formula	theory	interface energy [J/m²]
IrSn/Si(111) contact, with Zn segregated at the interface	ML-DFT-r2SCAN	-0.1